Approximate values from a learned model for possibly hypothetical materials (not calculations)

When MnZn3In2Ge4 (space group Pmmm) is calculated with ML-r²SCAN, the K0 is 62 GPa.
When GdAu3O6 (space group C2/m) is calculated with ML-HSE, the predicted band-gap energy is 2.71 eV.
When Ag2Ga2SnS6 (space group C2/m) is calculated with ML-r²SCAN, the predicted band-gap energy is 1.27 eV.
When DySc2Bi (space group Cmcm) is calculated with ML-r²SCAN, the shear elastic modulus is 37.7 GPa.
We ran ML-r²SCAN on Ca2HfSe4 (space group Cmmm) and found that its electron effective mass m* is 0.52 m_e.
We ran ML-r²SCAN on Mg8Ga5N10I (space group Imma) (remark: without LO-TO splitting) and found that its highest phonon wavenumber at q = 0 (without LO–TO splitting) is 774 cm⁻¹.
When largely disordered BaRu on amorphous Al2O3 with 4.5 O/nm² between them is calculated with ML-r²SCAN (remark: a learned potential made the glass), the rigid work of separation is 2.31 J/m².
We ran ML-r²SCAN on LiAl3Ag2Hg6S12 (space group P-1) and found that its enthalpy of formation is -0.63 eV/atom.
We ran ML-r²SCAN on a stack with a mixed oxide of rubidium (50%) and zirconium (50%) between amorphous SiO2 and amorphous HfO2 (remark: a learned potential made the glass; this method failed a lab check; the HfO2 is largely crystalline) and found that its ΔVth is -1.154 V.
When P63/mcm Ti5Si3(0001) deposited on P42/mnm SnO2(100), coincidence cell 2 is calculated with ML-r2SCAN+rVV10 (remark: this method failed a lab check), the work of separation is 4.48 J/m².
We ran ML-r2SCAN+rVV10 with HSE06 band edges on 1L-ZrSe3/1T-TaSe2 (remark: this method failed a lab check) and found that its n-type barrier height is 0.52 eV.
We ran ML-r2SCAN+rVV10 on Cmc21 K2S3(010) on R-3 SbI3(10-11) (remark: this method failed a lab check) and found that its work of separation is 0.43 J/m².